Estimates, from a fitted model

Columns: ML-estimated bulk modulus B [GPa]; ML-estimated Debye characteristic temperature [K]; ML-estimated volume per atom [Å³ per atom]; ML-estimated highest phonon frequency [cm⁻¹]
C13Mn21W2Y2 is 190 526 10.9 724
Cl2FeO11Ta2 is 53 302 14.7 1090
LiMo (space group #187) is 80 344 15.8 417
Ca0.096Zn0.864Cu0.03Pb0.01CO3 is 110 497 10.0 1538
Ta2BeO6 (space group P42/mnm) is 230 542 10.7 977
Ge4I4Sn2Sr (space group #121) is 25 162 32 233
EuPd3B0.456Si0.024 is 130 221 16.4 352
holmium oxybromide is 47 234 19.9 517
molybdenum monoxide is 230 489 11.2 431
Fe2O7Ti2 is 200 608 10.6 748
CoPdS2 is 120 352 15.6 451
EuO3Sm is 140 380 14.7 561
Sr0.96Eu0.04H2 is 38 345 15.2 1179
Ge(Mo3S4)2 is 80 296 18.0 444
Pd2Pt is 230 266 14.8 218
Be3FeSn3Sb7 is 62 254 23 392
FeGeRh2 is 220 331 13.5 227
C3CdCsN3 (space group #225) is 14 132 24 2017
Al5CeCu (space group #123) is 90 410 18.5 356
C2O7Tb2 is 120 441 11.6 1527
HfTeO is 51 225 20 538
Co4CuEr is 140 328 13.7 304
C2Cs2CuO6 (space group #166) is 28 221 17.1 1573
Zn2SiS4 is 60 340 20 537